The numbers that follow are not calculations or measurements: all are machine-learned estimates of what the specified method would give. Some random noise has been added.

The entry for a substitutional Te atom at the buried interface of ScRu-covered Si(001) (remark: an idealized interface) records the ML-r²SCAN dopant segregation energy (positive if the dopant prefers the semiconductor interior to every interface site) as about -1.3 eV.
With the ML-r²SCAN functional, the interface segregation energy for an interstitial Pt atom at the interface that Ge(110) forms with NbGe2 (CrSi2 type) (remark: an idealized interface) works out to about -2.2 eV.
When N on a host lattice site at the plane of contact between EuSi2 (ThSi2 type) and Ge(110) (remark: an idealized interface) is treated with ML-r²SCAN, the energy of segregation (dopant at the optimal interface site minus dopant in the semiconductor) is -4.21 eV.
Checked the ML-r²SCAN segregation energy for Be substituting for Si sitting between the amorphous Y2O3 film and the SiGe(001) surface (remark: an idealized interface; a learned potential made the glass) and got -1.14 eV.
With exchange and correlation described by ML-r²SCAN, the minimum segregation energy (interface minus semiconductor interior, at the most favourable site) for an interstitial Ni atom at the Si(111) face beneath a layer of Al (fcc) (remark: an idealized interface) is about -1.9 eV.
ML-r²SCAN puts the best-site segregation energy (interface minus semiconductor interior) for one N atom in place of a host Si atom sitting between the RhSi film and the Si(001) surface (remark: an idealized interface) at -1.7 eV.
Evaluating the segregation energy (minimum dopant energy over interface sites minus its energy within the semiconductor) for the Mg_Ge substitutional defect at the HfW2/Ge(001) interface (remark: an idealized interface) with ML-r²SCAN gives about -2.06 eV.
Modelling the amorphous Lu2O3/Ge(001) interface with an interstitial O atom (remark: an idealized interface; a learned potential made the glass) with ML-r²SCAN, one finds that the segregation energy (dopant energy at the best interface site minus that inside the semiconductor) is -1.08 eV.
The predicted interfacial segregation energy (energy at the preferred interface site, taking the semiconductor interior as zero) for In at a site normally held by Si at the Si(001) face beneath a layer of RhSi (remark: an idealized interface), using ML-r²SCAN, is -2.03 eV.
Within ML-r²SCAN, the interface segregation energy (lowest-energy interface site minus semiconductor bulk site) for substitutional Sn on the Si site at the interface that SiGe(110) forms with Cr (bcc) (remark: an idealized interface) comes to -0.1 eV.
Q: What is the ML-r²SCAN segregation energy for interstitial F located at the Si(001)/Nb boundary (remark: an idealized interface)? A: -1.8 eV.
In the case of a single vanadium interstitial at an interface site in the Mo/Ge(001) stack (remark: an idealized interface), the segregation energy (energy change on moving the dopant from inside the semiconductor to its most stable interface site) from ML-r²SCAN is -3.1 eV.
For a single Cr interstitial at the plane of contact between Eu and SiGe(001) (remark: an idealized interface), the interfacial segregation energy (energy at the preferred interface site, taking the semiconductor interior as zero) expected from ML-r²SCAN is -2.1 eV.
[ML-r²SCAN] The segregation energy (negative when the best interface site is more stable than a site inside the semiconductor) for the Zn-on-Si substitution at an interface site in the HfN/Si(110) stack (remark: an idealized interface) is about -1.1 eV.
For an extra C atom between lattice sites at the plane of contact between HfGe2 and Si(001) (remark: an idealized interface), ML-r²SCAN gives the segregation energy per atom (most stable interface position minus a position inside the semiconductor) as -2.56 eV.
For Te on the Si sublattice at the interface between YH2 and Si(001) (remark: an idealized interface), ML-r²SCAN gives the segregation energy (final minus initial energy as the dopant leaves the semiconductor interior for the best interface site) as about -2.6 eV.
The ML-r²SCAN prediction for the segregation energy per dopant atom of the Ni interstitial in the interfacial region of Sr/Si(001) (remark: an idealized interface) is about -0.8 eV.
